Surrogate-model predictions for known or invented materials:

copper indium diselenide (space group I4̄2d), Cr replacing Cu (Cr_Cu) by ML-HSE06 hybrid DFT (remark: further charges may be stable) → (+/0) thermodynamic transition level above the valence band edge 0.62 eV
fcc titanium, dilute solid solution of tungsten by ML-r2SCAN meta-GGA → solution energy relative to the elemental solute 0.59 eV
lutetium oxyfluoride (space group R3̄m), 300 K by ML-r2SCAN meta-GGA → phonon thermal conductivity of the isotopically pure crystal 6.2 W m-1 K-1
HgCrVRb₂F₁₂ (space group P1̄) by ML-HSE06 hybrid DFT → electronic dielectric constant 2.33
GaAs₁₋ₓPₓ (x = 0.125)/Si₁₋ₓGeₓ (x = 0.34375) interface (substrate: Ge(001)) by ML-HSE06 with spin–orbit coupling (remark: this method failed a lab check) → electron barrier from GaAs₀.₈₇₅P₀.₁₂₅ into Si₀.₆₅₆₂₅Ge₀.₃₄₃₇₅ -0.48 eV
Ba₃V₂O₈ (0001) covered by InSb (111)A by ML-r2SCAN+rVV10 (remark: this method failed a lab check) → work of separation 0.44 J m-2
C₁₄H₁₃N₃O₃ (space group Cc), 300 K by ML-r2SCAN+rVV10 → phonon thermal conductivity of the isotopically pure crystal 1.43 W m-1 K-1
MnMgO₂ (space group Fd3̄m) by ML-r2SCAN+U (remark: without LO-TO splitting) → highest phonon wavenumber at q = 0 (without LO–TO splitting) 537 cm-1
Si₀.₇₅Mg₀.₂₅O₁.₂₀₉N₀.₃₆₁ glass by an ML model of a learned potential → density 2.59 g/cm³
Mg₂K₂SbAs (space group P4mm), neutral Sb vacancy (V_Sb), in the antimony-rich limit by ML-r2SCAN+rVV10 → defect formation enthalpy ΔHf 3.72 eV
AmAsO4 (space group I41/a) by ML-HSE06 hybrid DFT → predicted bandgap energy 3.49 eV
AgCu₂BaP₂ (space group P3m1) by ML-r2SCAN meta-GGA → ΔHf -0.46 eV/atom
In₂V₃NbF₁₈ (space group Fm3̄m) by ML-r2SCAN+U → effective mass of a hole (m*h) 11.8 m0
Pd₅WP (space group P4/mmm) by ML-r2SCAN meta-GGA → compression modulus 202 GPa
amorphous La72B28 by ML-r2SCAN meta-GGA (remark: a learned potential made the glass; the modulus is about 15% above a fully relaxed glass's) → elastic modulus (E) 31.8 GPa
Pt₈LiNa₇As₈S₁₆ (space group P1) by ML-r2SCAN meta-GGA → compression modulus 39.0 GPa